Calculated results with some random noise added

At the approximate HSE06 level, Ca at a site normally held by Ga adjacent to a single Fe atom replacing Ga in β-Ga2O3 shows a binding energy for all-neutral constituents of 0.56 eV.
At the approximate HSE06 level, the C_N-H_i complex in β-Si3N4 in P63/m shows a binding energy of the +2 complex of -1.04 eV.
At the approximate HSE06 level, Sc on Ga's site next to interstitial Ga in hexagonal GaN (remark: the host may rearrange around Sc_Ga–Ga_i(-1)) shows a binding energy (positive if they attract) (Sc_Ga(0) + Ga_i(+1) + 2 e⁻ → Sc_Ga–Ga_i(-1)) of 0.7 eV.
According to approximate HSE06, B on Ge's site next to interstitial H in zinc-blende SiGe (an ordered alloy) has an energy gain upon B_Ge(-1) + H_i(+1) → B_Ge–H_i(0) of 0.89 eV.
At the approximate HSE06 level, the Ag_Zn-N_O pair in wurtzite ZnO in P63mc shows a charge-conserving binding energy for Ag_Zn(0) + N_O(0) → Ag_Zn–N_O(0) of 0.55 eV.
According to approximate HSE06, C on Si's site next to interstitial Na in diamond cubic Si in Fd-3m (remark: the host may rearrange around C_Si–Na_i(0)) has a charge-neutral pair binding energy of -0.08 eV.
According to approximate HSE06, S on Ge's site next to interstitial F in diamond-cubic Ge has a binding energy evaluated at mid-gap of 0.9 eV.
At the approximate HSE06 level, Ti occupying one Hf site paired with substitutional Sc on the Hf site at nearest-neighbour distance in HfZrO4 in Pc (an ordered alloy) shows a binding energy (Fermi level at the conduction band's bottom) of -0.96 eV.
According to approximate HSE06, the S_O-W_Hf pair in monoclinic HfO2 (remark: a level of S_O–W_Hf may be missing) has a charge-conserving binding energy for S_O(0) + W_Hf(+1) → S_O–W_Hf(+1) of 0.98 eV.
At the approximate HSE06 level, a complex of substitutional Hf on the Zr site and one Y atom in place of a host Zr atom at nearest-neighbour separation in monoclinic ZrO2 shows a neutral complex dissociation energy of 0.36 eV.
According to approximate HSE06, the Hf_La-Zr_La pair in hexagonal La2O3 has a pair binding energy (Hf_La(+1) + Zr_La(+1) → Hf_La–Zr_La(+2)) of -0.08 eV.
According to approximate HSE06, Si on B's site next to a vacancy of N in cubic BN (remark: v_N can rearrange into a lower defect) has a binding energy (positive if they attract) (Si_B(+1) + v_N(+1) → Si_B–v_N(+2)) of 0.46 eV.
At the approximate HSE06 level, the nearest-neighbour pair of a single O atom replacing C and N substituting for C in diamond shows a binding energy (positive if they attract) (N_C(0) + O_C(0) → N_C–O_C(0)) of 4.66 eV.
According to approximate HSE06, a nearest-neighbor pair of the gallium vacancy and nitrogen replacing an oxygen atom in InGaZnO4 in P2/m (an ordered alloy) (remark: the host may rearrange around N_O–v_Ga(+1); the host may rearrange around v_Ga(0); v_Ga can rearrange into a lower defect) has a defect-pair binding energy for N_O(+1) + v_Ga(0) → N_O–v_Ga(+1) of 5.57 eV.
According to approximate HSE06, the nearest-neighbour configuration of N on the O sublattice and an empty O lattice site in anatase TiO2 (remark: N_O–v_O(+7) may not be converged; the host may rearrange around N_O(+7); N_O(+7) may not be converged; a level of N_O–v_O may be missing) has a complex binding energy with E_F at the host's own trapped hole's level of -2.2 eV.
According to approximate HSE06, a vacancy on the Ga site beside Si replacing an As atom in zinc-blende GaAs (remark: Si_As–v_Ga can rearrange into a lower defect; v_Ga can rearrange into a lower defect) has an energy gain upon Si_As(-1) + v_Ga(-1) → Si_As–v_Ga(-2) of 0.53 eV.
At the approximate HSE06 level, the 1NN complex of a single Zr atom replacing In with the F_i defect in bixbyite In2O3 (remark: F_i can rearrange into a lower defect) shows a Fermi-level-dependent binding energy at the conduction band's bottom of 1.05 eV.
According to approximate HSE06, substitutional Hf on the Al site directly beside the N_O substitutional defect in alpha-Al2O3 in R-3c has a binding energy with pair and constituents neutral of 4.63 eV.
According to approximate HSE06, the 1NN complex of the C-on-Si substitution with a single H interstitial in α-quartz SiO2 (remark: some electrons of C_Si(-2) may be the host's own; the host may rearrange around C_Si(-2)) has a binding energy for E_F pinned at the conduction band's bottom of 1.17 eV.
According to approximate HSE06, substitutional Be on the Si sublattice paired with a Ti_Si substitution in 4H-SiC has a binding energy (positive if they attract) (Fermi level at the valence band's top) of 0.14 eV.
According to approximate HSE06, the Mg_Al-Si_Al pair in wurtzite AlN has a pair binding energy for a Fermi level at the conduction band's bottom of 0.48 eV.
At the approximate HSE06 level, N on the O sublattice in the first coordination shell of a single Al atom replacing Sn in rutile SnO2 (remark: Al_Sn–N_O(+3) has rearranged away from the named sites) shows an equilibrium binding energy at mid-gap of 1.34 eV.
According to approximate HSE06, the nearest-neighbour pair of an empty O lattice site and the Na-on-Sn substitution in litharge-type SnO has a binding energy of the neutral pair of 0.97 eV.
According to approximate HSE06, a vacant S site and the V_S defect on neighbouring sites in bulk 2H-MoS2 has a binding energy (positive if they attract) (between neutral defects) of -0.01 eV.
At the approximate HSE06 level, the Nb_W-V_W complex in 2H-WSe2 in P63/mmc shows a binding energy associated with Nb_W(-1) + v_W(0) → Nb_W–v_W(-1) of 0.4 eV.
At the approximate HSE06 level, the Cd_Ga substitutional defect with a vacancy on the P sublattice as its nearest neighbour in zinc-blende GaP (remark: v_P can rearrange into a lower defect) shows a binding energy of the -2 complex of 0.28 eV.
At the approximate HSE06 level, a fluorine atom occupying an oxygen site next to fluorine on the oxygen site in wurtzite BeO in P63mc shows a binding energy (positive if they attract) (between neutral defects) of 2.68 eV.
At the approximate HSE06 level, a Zr atom occupying a Sc site beside Mg replacing a Sc atom in bixbyite Sc2O3 shows a binding energy (positive if they attract) (Mg_Sc(-1) + Zr_Sc(-1) → Mg_Sc–Zr_Sc(-2)) of -0.08 eV.
At the approximate HSE06 level, nitrogen replacing an oxygen atom next to substitutional sodium on the copper sublattice in cuprite (Cu2O) shows a binding energy for all-neutral constituents of -0.02 eV.
According to approximate HSE06, Zr occupying one Y site directly beside a single Si atom replacing Y in bixbyite Y2O3 has an equilibrium binding energy at mid-gap of -0.32 eV.
At the approximate HSE06 level, the first-neighbour pair formed by the O monovacancy and N substituting for O in sinoite (Si2N2O) shows a fixed-charge binding energy for N_O(0) + v_O(0) → N_O–v_O(0) of -0.31 eV.
According to approximate HSE06, a single Y atom replacing Zr adjacent to H at an interstitial site in zircon, ZrSiO4 has a binding energy with pair and constituents neutral of 6.22 eV.